At the ML-r2SCAN shifted to the HSE06 gap level, GeSn(BO3)2 (space group R-3) shows an Abbe number (νd) of 25.6.
According to ML-r2SCAN+U shifted to the HSE06 gap, Li2MnSi2O6 (space group Fdd2) has an Abbe number (νd) of 65.
At the ML-r2SCAN with independent particles and G0W0's gap level, AgMo2SbO8 (space group Pc) shows an Abbe number (νd) of 16.6.
At the ML-r2SCAN shifted to the HSE06 gap level, RbNpF6 (space group R-3) shows an Abbe number (νd) of 60.6.
According to ML-r2SCAN+rVV10 shifted to the HSE06 gap, Tl2SiTe3 (space group P21/c) has an Abbe number (νd) of 5.72.
At the ML-r2SCAN+rVV10 shifted to the HSE06 gap level, Cs2HgI2F2 (space group I4/mmm) shows an Abbe number (νd) of 18.5.
According to ML-r2SCAN+U shifted to the HSE06 gap, ordered TiTa0.5Nb0.5O4 (space group P1) has an Abbe number (νd) of 9.4.
According to ML-r2SCAN shifted to the HSE06 gap, Sn7Cl2F12 (space group P-6) has an Abbe number (νd) of 21.4.
At the ML-r2SCAN shifted to the HSE06 gap level, Na2Zn3Cl8 (space group R-3m) shows an Abbe number (νd) of 45.4.
According to ML-r2SCAN shifted to the HSE06 gap, RaCu(CO3)2 (space group P-1) has an Abbe number (νd) of 39.6.
According to ML-r2SCAN shifted to the HSE06 gap, CaS3O10 (space group Pbcn) has an Abbe number (νd) of 77.
According to ML-r2SCAN shifted to the HSE06 gap, K5Ca6Mg4V5O25 (space group Immm) has an Abbe number (νd) of 29.5.